Machine-learning estimates, not calculations

MoTe₂(0001) [P6₃/mmc] covered by Ru(0001) [P6₃/mmc] / ML-predicted r2SCAN+rVV10 (remark: this method failed a lab check: work of separation) / interface separation energy 1.59 J m⁻²
I4/mmm Pt2Si(101) on Fm-3m KI(110) / ML-predicted r2SCAN+rVV10 (remark: this method failed a lab check: work of separation) / interface separation energy 0.63 J m⁻²
K₂Se₃(100) [Cmc2₁] covered by TiO₂(101) [I4₁/amd] / ML-predicted r2SCAN+rVV10 / interface separation energy 0.54 J m⁻²
CsAgO(101) [I4/m] covered by SrCO₃(001) [Pnma] / ML-predicted r2SCAN+rVV10 / interface separation energy 0.59 J m⁻²
Pd(100) [Fm-3m] covered by SrGa₄(112) [I4/mmm] / ML-predicted r2SCAN+rVV10 / interface separation energy 3.53 J m⁻²
Ga₂Te₅(121) [I4/m] covered by ScGe₂(021) [Cmcm] / ML-predicted r2SCAN+rVV10 (remark: this method failed a lab check: work of separation) / interface separation energy 1.07 J m⁻²
LaGa₂(0001) [P6/mmm] covered by Na(110) [Im-3m] / ML-predicted r2SCAN+rVV10 / interface separation energy 1.37 J m⁻²
Hf₂Ge(211) [I4/mcm] covered by Ta₂GaC(0001) [P6₃/mmc] / ML-predicted r2SCAN+rVV10 / interface separation energy 4.49 J m⁻²
Ge₃N₄(10-10) [P31c] covered by LaInO₃(100) [Pnma] / ML-predicted r2SCAN+rVV10 / interface separation energy 2.13 J m⁻²
LaRh₂(110) [Fd-3m] covered by Zr₃AlN(010) [Cmcm] / ML-predicted r2SCAN+rVV10 / interface separation energy 4.07 J m⁻²
Ti₃Al(0001) [P6₃/mmc] covered by Zr(0001) [P6₃/mmc] / ML-predicted r2SCAN+rVV10 / interface separation energy 3.83 J m⁻²
YNi₂(111) [Fd-3m] covered by Mo₂N(001) [I4₁/amd] / ML-predicted r2SCAN+rVV10 / interface separation energy 3.01 J m⁻²
NaLuS₂(0001) [R-3m] covered by HfSiO₄(100) [I4₁/amd] / ML-predicted r2SCAN+rVV10 / interface separation energy 0.41 J m⁻²
Ag(110) [Fm-3m] covered by SrSn₂As₂(0001) [R-3m] / ML-predicted r2SCAN+rVV10 / interface separation energy 1.03 J m⁻²
PdAs₂(110) [Pa-3] covered by Mg(0001) [P6₃/mmc] / ML-predicted r2SCAN+rVV10 / interface separation energy 1.88 J m⁻²
I41/amd Mo2N(001) on R-3m KPrO2(0001) / ML-predicted r2SCAN+rVV10 (remark: this method failed a lab check: work of separation) / interface separation energy 0.45 J m⁻²
KErS₂(10-14) [R-3m] covered by BaNiO₃(10-10) [P6₃/mmc] / ML-predicted r2SCAN+rVV10 / interface separation energy 0.59 J m⁻²
Ni₃C(01-12) [R-3c] covered by HfB₂(10-11) [P6/mmm] / ML-predicted r2SCAN+rVV10 / interface separation energy 4.3 J m⁻²
Sr₃BiN(110) [Pm-3m] covered by LaGa₂(10-12) [P6/mmm] / ML-predicted r2SCAN+rVV10 (remark: this method failed a lab check: work of separation) / interface separation energy 1.32 J m⁻²
BaCu₂S₂(001) [Pnma] covered by W(111) [Im-3m] / ML-predicted r2SCAN+rVV10 (remark: this method failed a lab check: work of separation) / interface separation energy 3.6 J m⁻²
P-6m2 WC(10-10) on Pm-3m KZnF3(110) / ML-predicted r2SCAN+rVV10 (remark: this method failed a lab check: work of separation) / interface separation energy 0.74 J m⁻²
Bi₂TeO₆(010) [Cmce] covered by NaTmS₂(10-14) [R-3m] / ML-predicted r2SCAN+rVV10 / interface separation energy 1.23 J m⁻²
Hf₅Ge₃(10-11) [P6₃/mcm] covered by NbIr(100) [P4/mmm] / ML-predicted r2SCAN+rVV10 / interface separation energy 4.87 J m⁻²
FeF₂(101) [P4₂/mnm] covered by Ta(100) [Im-3m] / ML-predicted r2SCAN+rVV10 (remark: this method failed a lab check: work of separation) / interface separation energy 2.59 J m⁻²